Formula & Symmetry & Method & Result \\
\hline
KCd2Ge3BiO11 & C2/m, monoclinic & an ML model of a calculation of effective masses (r²SCAN on HSE06's structure, without spin-orbit coupling) & avg. m_h* 5.1 m0 \\
Cd8Te7Se & P-3m1, trigonal & ML-r²SCAN+rVV10 & effective mass of a hole (m*_h) 0.61 m0 \\
BeMnO2 & R32, rhombohedral & ML-r²SCAN+U & effective mass of a hole (m*_h) 4.6 m0 \\
CsLuS2 & R-3m & ML-r²SCAN+rVV10 & effective mass of a hole (m*_h) 0.89 m0 \\
SrMn3Te2S2 & P3m1, trigonal & ML-r²SCAN+rVV10 & effective mass of a hole (m*_h) 0.91 m0 \\
CdGeAsP & I2_12_12_1, orthorhombic & ML-r²SCAN+rVV10, without spin-orbit coupling, averaged at 300 K, over all directions & avg. m_h* 0.302 m0 \\
Al9Ag2PtO3F29 & P-1 & ML-r²SCAN & effective mass of a hole (m*_h) 19.2 m0 \\
Ba2Sr5Pb3S10 & C2/c, monoclinic & ML-HSE06 with spin-orbit coupling where it matters, averaged at 300 K, over all directions & direction-averaged hole mass from HSE06 1.06 m0 \\
Ba2OIF & C2/m, monoclinic & ML-r²SCAN+rVV10 & effective mass of a hole (m*_h) 7.9 m0 \\
LiLa4AgO8 & Cmmm, orthorhombic & ML-r²SCAN & effective mass of a hole (m*_h) 2.39 m0 \\
TlFe(CO3)(TeO3) & P1, triclinic & ML-r²SCAN+U & effective mass of a hole (m*_h) 4.2 m0 \\
disilicon tritelluride & R-3, rhombohedral & ML-r²SCAN+rVV10 & effective mass of a hole (m*_h) 1.30 m0 \\
Sr3Co6W2O18 & Pc, monoclinic & ML-r²SCAN & effective mass of a hole (m*_h) 13.1 m0 \\
Sr2RhIrO8 & P1, triclinic & ML-r²SCAN & effective mass of a hole (m*_h) 8.3 m0 \\
K2ZnP & I41/amd & ML-r²SCAN & effective mass of a hole (m*_h) 2.15 m0 \\
NdY2Sc3Pd3Se9 & P-1, triclinic & ML-r²SCAN & effective mass of a hole (m*_h) 0.70 m0 \\
FrCs3RbBr5 & Cmcm, orthorhombic & ML-r²SCAN+rVV10 & effective mass of a hole (m*_h) 4.2 m0 \\
LaHIBr & P-3m1, trigonal & ML-r²SCAN+rVV10 & effective mass of a hole (m*_h) 1.93 m0 \\
CsNbO3 & Cm & ML-r²SCAN & effective mass of a hole (m*_h) 4.3 m0 \\
MnRhO(BO3) & Pnma, orthorhombic & ML-r²SCAN+U & effective mass of a hole (m*_h) 4.0 m0 \\
Mg12TcB3N13 & P-6m2, hexagonal & ML-r²SCAN+rVV10, averaged at 300 K & avg. m_h* 4.9 m0 \\
BaFe2(As2O7)2 & P-1, triclinic & ML-r²SCAN & effective mass of a hole (m*_h) 8.4 m0 \\
CsNa2P & Pmmn, orthorhombic & ML-r²SCAN+rVV10 & effective mass of a hole (m*_h) 1.18 m0 \\
SrPb3Fe4O4(BO3)4 & I-4, tetragonal & ML-r²SCAN+U & effective mass of a hole (m*_h) 5.9 m0 \\
Sr2ZnSiS5 & P2_1, monoclinic & ML-r²SCAN & effective mass of a hole (m*_h) 1.76 m0 \\
BaCuO2 & Cmmm & ML-r²SCAN & effective mass of a hole (m*_h) 0.92 m0 \\
Mg2Cd2Te3Se & C2, monoclinic & ML-r²SCAN+rVV10 & effective mass of a hole (m*_h) 0.77 m0 \\
Na4CaAl6S10 & C2/m, monoclinic & ML-r²SCAN & effective mass of a hole (m*_h) 1.55 m0 \\
KMg14FeO16 & Pmmm & ML-r²SCAN+U & effective mass of a hole (m*_h) 6.1 m0 \\
CaLaReO6 & P312, trigonal & ML-r²SCAN & effective mass of a hole (m*_h) 4.2 m0 \\
Cs2TlAgSe2 & Pna2_1, orthorhombic & ML-r²SCAN+rVV10 & effective mass of a hole (m*_h) 1.37 m0 \\
AcMn3Mo4O12 & Im-3 & ML-r²SCAN+U & effective mass of a hole (m*_h) 3.7 m0 \\